Task: estimate the ML model of the study of a defect (r2SCAN, against HSE06's band edges) result for interstitial H in BePo (space group F-43m) (remark: further charges may be stable).
Answer: defect formation energy for a midgap Fermi level, minimized over the allowed atomic chemical potentials 1.42 eV

Task: estimate the ML-r2SCAN with HSE06 band edges result for interstitial Te in Mg₉Tl₄Cu₄Te₃S₁₂ (space group P2, #3) (in the growth that favours it most) (remark: further charges may be stable).
Answer: defect formation energy E^f for a mid-gap Fermi level 1.67 eV

Task: estimate the ML model of the study of a defect (r2SCAN, against HSE06's band edges) result for interstitial Mg in Ag3Cu3P2S8 (space group P1) (remark: further charges may be stable).
Answer: defect formation energy for a midgap Fermi level, minimized over the allowed atomic chemical potentials 3.26 eV

Task: estimate the ML-r2SCAN with HSE06 band edges result for interstitial Ga in Mg₂ZnGa₆Te₁₂ (space group I4̄, #82) (in the growth that favours it most) (remark: further charges may be stable).
Answer: defect formation energy E^f for a mid-gap Fermi level 1.45 eV

Q: What does an ML model of the study of a defect (r2SCAN, against HSE06's band edges, with one trapped carrier's self-interaction removed) give for H in an interstitial position in alpha-Mg₂C₃ (remark: further charges may be stable)?
A: The defect formation energy for a midgap Fermi level, minimized over the allowed atomic chemical potentials is 1.56 eV.

Q: What does ML-r2SCAN with HSE06 band edges give for an As-on-Th antisite in Li₂Th(AsO₄)₂ (space group P2₁/c, #14) (in the growth that favours it most) (remark: further charges may be stable)?
A: The defect formation energy E^f for a mid-gap Fermi level is 2.25 eV.

Q: What does ML-r2SCAN with HSE06 band edges give for H in an interstitial position in Zn₂SiO₄-II (in the growth that favours it most) (remark: further charges may be stable)?
A: The defect formation energy E^f for a mid-gap Fermi level is 0.51 eV.

Task: estimate the ML-r2SCAN with HSE06 band edges result for Ti-site Al in CaSc₂TiO₆ (space group R3, #146) (in the growth that favours it most) (remark: further charges may be stable).
Answer: defect formation energy E^f for a mid-gap Fermi level 0.19 eV

Q: What does an ML model of the study of a defect (r2SCAN, against HSE06's band edges) give for H in an interstitial position in FrRhF₆ (space group R3̄, #148) (remark: further charges may be stable)?
A: The defect formation energy for a midgap Fermi level, minimized over the allowed atomic chemical potentials is 0.27 eV.

Q: What does ML-r2SCAN with HSE06 band edges give for Si-site P in TiFeRuSi (space group F4̄3m, #216) (in the growth that favours it most) (remark: further charges may be stable)?
A: The defect formation energy E^f for a mid-gap Fermi level is 1.81 eV.

Q: What does ML-r2SCAN+rVV10 with HSE06 band edges give for Na-site Mg in NaSbS₂ (space group C2/c, #15) (in the growth that favours it most) (remark: further charges may be stable)?
A: The defect formation energy E^f for a mid-gap Fermi level is 0.65 eV.

Task: estimate the ML-r2SCAN with HSE06 band edges result for O-site Cl in GeSiO₄ (space group P3₁21, #152) (in the growth that favours it most) (remark: further charges may be stable).
Answer: defect formation energy E^f for a mid-gap Fermi level 1.53 eV

Q: What does an ML model of the study of a defect (r2SCAN, against HSE06's band edges) give for N on O's site in Tl2MgSiO4 (space group Pc) (remark: further charges may be stable)?
A: The defect formation energy for a midgap Fermi level, minimized over the allowed atomic chemical potentials is 3.41 eV.

Q: What does an ML model of the study of a defect (r2SCAN+rVV10, against HSE06's band edges) give for H in an interstitial position in HgBe₇Te₈ (space group F4̄3m, #216) (remark: further charges may be stable)?
A: The defect formation energy for a midgap Fermi level, minimized over the allowed atomic chemical potentials is 1.63 eV.

Q: What does ML-r2SCAN with HSE06 band edges give for a S monovacancy in gudmundite (FeSbS) (in the growth that favours it most) (remark: further charges may be stable)?
A: The defect formation energy E^f for a mid-gap Fermi level is 2.41 eV.

Task: estimate the ML-r2SCAN with HSE06 band edges result for O-site Cl in Ag₂InAlO₄ (space group P3̄m1, #164) (in the growth that favours it most) (remark: further charges may be stable).
Answer: defect formation energy E^f for a mid-gap Fermi level 2.26 eV

Task: estimate the ML model of the study of a defect (r2SCAN, against HSE06's band edges) result for Cu in an interstitial position in HfZr₃O₈ (space group P1, #1) (remark: further charges may be stable).
Answer: defect formation energy for a midgap Fermi level, minimized over the allowed atomic chemical potentials 3.19 eV

Q: What does ML-r2SCAN with HSE06 band edges give for O-site F in Sr₂GaNbO₆ (space group I4/m, #87) (in the growth that favours it most) (remark: further charges may be stable)?
A: The defect formation energy E^f for a mid-gap Fermi level is -0.05 eV.

Q: What does ML-r2SCAN with HSE06 band edges give for Hg-site Ba in wurtz-stannite Cu₂HgSiS₄ (in the growth that favours it most) (remark: further charges may be stable)?
A: The defect formation energy E^f for a mid-gap Fermi level is 1.46 eV.

Q: What does an ML model of the study of a defect (r2SCAN, against HSE06's band edges) give for H in an interstitial position in Y₂MgSiO₆ (space group P2₁/c, #14) (remark: further charges may be stable)?
A: The defect formation energy for a midgap Fermi level, minimized over the allowed atomic chemical potentials is 2.07 eV.

Q: What does an ML model of the study of a defect (r2SCAN+rVV10, against HSE06's band edges) give for H in an interstitial position in In₇AlSb₈ (space group F4̄3m, #216) (remark: further charges may be stable)?
A: The defect formation energy for a midgap Fermi level, minimized over the allowed atomic chemical potentials is 1.79 eV.

Q: What does ML-r2SCAN with HSE06 band edges give for Li-site Ni in LiSiB (space group Pnma, #62) (in the growth that favours it most) (remark: further charges may be stable)?
A: The defect formation energy E^f for a mid-gap Fermi level is 1.73 eV.

Task: estimate the ML-r2SCAN with HSE06 band edges result for Ge-site As in CaMgGe (space group Pnma, #62) (in the growth that favours it most) (remark: further charges may be stable).
Answer: defect formation energy E^f for a mid-gap Fermi level 0.33 eV

Task: estimate the ML-r2SCAN+rVV10 with HSE06 band edges result for In-site Pd in AgInGeTe₄ (space group I4̄, #82) (in the growth that favours it most) (remark: further charges may be stable).
Answer: defect formation energy E^f for a mid-gap Fermi level 1.34 eV